Read every value below as a machine-learned estimate of what the stated method would give, not as a calculation or measurement. Some random noise has been added.

The neutral binding energy (referenced to the two isolated neutral defects, positive if pairing is favoured) that ML-estimated HSE06 assigns to the first-neighbour pair formed by an extra Mn atom between lattice sites and a substitutional Sn atom in diamond is 1.1 eV.
For Ni at an interstitial site captured by an empty Si lattice site in orthorhombic Si2N2O, ML-estimated HSE06 gives the pair binding energy (energy of the isolated neutral defects minus that of the neutral pair) as 8.8 eV.
This section concerns Hf at an interstitial site paired with Sb on the O sublattice at nearest-neighbour distance in SrTiO3, whose pair binding energy (neutral charge states, negative if unbound) in ML-estimated HSE06 is 2.79 eV.
In this work, the pairwise binding energy for the N_i defect next to a single N interstitial in ZrO2 (P21/c) (remark: all defects neutral) at the ML-estimated HSE06 level is 3.1 eV.
Q: What is the ML-estimated HSE06 binding energy (drop in energy from two distant neutral defects to one neutral pair) for the nearest-neighbour pair of substitutional Zr on the Ge site and Ag at an interstitial site in quartz-type GeO2? A: 1.08 eV.
Here the defect-pair binding energy for one Na atom in an interstitial position immediately neighbouring the Ti_i defect in SnO2 (remark: all defects neutral) is given by ML-estimated HSE06 as 0.44 eV.
With exchange and correlation described by ML-estimated HSE06, the pair binding energy (energy of the isolated neutral defects minus that of the neutral pair) for a single C interstitial adjacent to the vanadium-on-Mg substitution in MgO (Fm-3m) is 5.8 eV.
For interstitial Pd adjacent to Pd substituting for C in diamond, the ML-estimated HSE06 binding energy (separated minus paired, all defects neutral) is about 4.5 eV.
As for zinc-blende BAs containing Cl occupying one As site and one Zr atom in an interstitial position as nearest neighbours, the pair binding strength (energy by which the neutral pair lies below its separate neutral constituents) with ML-estimated HSE06 comes out at 2.3 eV.
With ML-estimated HSE06, the defect binding energy (pair and separate parts all uncharged, positive means bound) for Li at a site normally held by Cu and one Bi atom in place of a host Cu atom side by side in cuprite Cu2O is about 1.1 eV.
Based on ML-estimated HSE06, the defect-defect binding energy for Na at an interstitial site in the first coordination shell of interstitial Ti in wurtzite ZnO (remark: all defects neutral) is estimated at 1.4 eV.
With exchange and correlation described by ML-estimated HSE06, the binding energy (drop in energy from two distant neutral defects to one neutral pair) for F occupying one O site and one Au atom in place of a host Si atom in adjacent positions in the SiO2 lattice is 6.20 eV.
[ML-estimated HSE06] The neutral binding energy (referenced to the two isolated neutral defects, positive if pairing is favoured) for the nearest-neighbour pair of In on the C sublattice and Mn on the C sublattice in C (Fd-3m) is 2.36 eV.
For the defect-pair binding energy (all species neutral, positive for attraction) for the 1NN complex of substitutional P on the N site with an interstitial S atom in AlN, the ML-estimated HSE06 value is 0.9 eV.
This section concerns interstitial Li as a nearest neighbour of Fe substituting for Ti in SrTiO3 (I4/mcm), whose binding energy (neutral pair relative to its separate neutral parts, positive if bound) in ML-estimated HSE06 is 3.5 eV.
For the 1NN complex of one H atom in an interstitial position with substitutional Bi on the O site in Cu2O, ML-estimated HSE06 gives the pair binding energy (energy of the isolated neutral defects minus that of the neutral pair) as about 1.2 eV.
